Estimates, from a fitted model

# ML-estimated thermal conductivity [W/(cm K)]
Ca₄Gd₀.₉₆Y₀.₀₄B₃O₁₀ is 0.0215
TlCeTe₂ is 0.0091
La0.4Tm1.6Ge2O7 is 0.0277
CuCr₁.₆₅Sn₀.₃₅S₄ is 0.0178
PH8 is 0.0405
Mg₃Al₂C₃O₁₂ is 0.0472
GaSiTe₃ is 0.0106
In₂Si₂S₇ is 0.0160
TbZn₄B₃O₁₀ is 0.0303
SrGa₂SiS₆ (R3, #146) is 0.0096
Ti3Rh0.1Ir0.9 is 0.095
Re0.7358B2Ru0.2452 is 0.57
CrLuSeCl₂ is 0.0199
CsLaTe2 is 0.0122
Er2Yb2Lu2Si6S21 is 0.0154
Sc₀.₃₇Al₀.₆₃N is 0.119
Cu₀.₅₅Ag₀.₄In₀.₂₅Al₀.₇₅Te₂ is 0.0123
BeSnHgGeAs₄ is 0.0249
ErCuSe₂ (P2₁/c, #14) is 0.0130
LiY0.53Lu0.47F4 is 0.0419
Ba3GdAlS6 is 0.0081
Cs₄SnCl₆ is 0.00333
Sr3Zn2S5 is 0.0163
cadmium orthovanadate is 0.0273
MgBi₂S₃.₈O₀.₂ is 0.0090
Ho₁.₉₉Ni₀.₀₁O₃ is 0.085
Mn₃Sn₂Pd₆ is 0.234
RbTbSiS₄ is 0.0116
CaGeI6 (R-3) is 0.0061
LiBiSe₂ is 0.0081
Sr₀.₆₅Cd₀.₃₅F₂ is 0.0217
Sr₄RhNbO₈ is 0.0127